Estimated by a model fitted to DFT

estimated r2SCAN+rVV10 gives Fd-3m MgCu2(110) on F-43m AlAs(110) (remark: this method failed a lab check: work of separation) a W_sep of 1.74 J m⁻².
estimated r2SCAN+rVV10 predicts that the Y(0001)/Ga-terminated Ti2GaC(0001) (211 MAX type) interface (remark: this method has passed no lab check, and failed one on pairs that react) has a W_sep of 3.2 J m⁻².
estimated r2SCAN+rVV10 predicts that the I4/mmm MoSi2(001)/P-3m1 BaMg2Bi2(10-11) interface (remark: this method failed a lab check: work of separation) has a W_sep of 1 J m⁻².
estimated r2SCAN+rVV10 predicts that the R-3m Bi(0001)/F-43m BeTe(110) interface (remark: this method failed a lab check: work of separation) has a W_sep of 0.26 J m⁻².
estimated r2SCAN+rVV10 gives Fm-3m Rb2TeCl6(100) on Fm-3m NaF(100) a W_sep of 0.18 J m⁻².
estimated r2SCAN+rVV10 predicts that P63/mmc Zr2InN(0001) on Pm-3m PrMg(100) has a W_sep of 2.27 J m⁻².
estimated r2SCAN+rVV10 gives the I-42d CuPN2(110)/I-42d CuAlS2(101) interface a W_sep of 1.15 J m⁻².
estimated r2SCAN+rVV10 predicts that Pm-3m LaCd(100) on P63/mmc LaSeF(10-12) (remark: this method failed a lab check: work of separation) has a W_sep of 1.5 J m⁻².
estimated r2SCAN+rVV10 gives R-3m CaCN2(01-12) on P-3m1 CaZn2As2(0001) a W_sep of 0.74 J m⁻².
estimated r2SCAN+rVV10 gives the Fm-3m PaN(111)/Pmmm KAuO2(001) interface (remark: this method failed a lab check: work of separation) a W_sep of 0.63 J m⁻².
estimated r2SCAN+rVV10 predicts that the K(110)/NiGe(011) (MnP type) interface (remark: this method has passed no lab check, and failed one on pairs that react) has a W_sep of 1.23 J m⁻².
estimated r2SCAN+rVV10 predicts that the P6_3mc Ru7B3(0001)/Fm-3m Pt(111) interface has a W_sep of 4.57 J m⁻².
estimated r2SCAN+rVV10 gives the P6_3/mmc Ti2AlC(0001)/Cmcm ZrSi(111) interface a W_sep of 3.74 J m⁻².
estimated r2SCAN+rVV10 gives the Pm-3m NbRh3(110)/Pm-3m PbTiO3(100) interface (remark: this method failed a lab check: work of separation) a W_sep of 2.51 J m⁻².
estimated r2SCAN+rVV10 predicts that the C2/c Cu6Sn5(100)/Fm-3m Ag(110) interface has a W_sep of 1.83 J m⁻².
estimated r2SCAN+rVV10 predicts that the Pnma YAlO3(001)/Pm-3m UO3(110) interface has a W_sep of 1.41 J m⁻².
estimated r2SCAN+rVV10 gives the Pnma Pt2Ge3(100)/P6_3/mmc Os(10-10) interface a W_sep of 3.78 J m⁻².
estimated r2SCAN+rVV10 gives the Fm-3m NdSb(100)/Pnma LaBO3(101) interface (remark: this method failed a lab check: work of separation) a W_sep of 0.66 J m⁻².
estimated r2SCAN+rVV10 gives the I4/mcm Co2B(211)/Fm-3m SrO(100) interface (remark: this method failed a lab check: work of separation) a W_sep of 1 J m⁻².
estimated r2SCAN+rVV10 gives Fd-3m LaRh2(111) on Pnma GdGaO3(110) (remark: this method failed a lab check: work of separation) a W_sep of 2.54 J m⁻².
estimated r2SCAN+rVV10 gives the I-42d AgAlS2(101)/Pm-3m ScF3(100) interface a W_sep of 1.06 J m⁻².
estimated r2SCAN+rVV10 gives the Pnma Ir2Si(010)/Fd-3m TiW(110) [bcc (110)] interface a W_sep of 6.12 J m⁻².
estimated r2SCAN+rVV10 predicts that the Pbam Ru5Si3(010)/Fm-3m Ag(111) interface has a W_sep of 2.53 J m⁻².
estimated r2SCAN+rVV10 predicts that the P2_1/m HfSe3(001)/R-3m CuRhO2(10-14) interface has a W_sep of 0.26 J m⁻².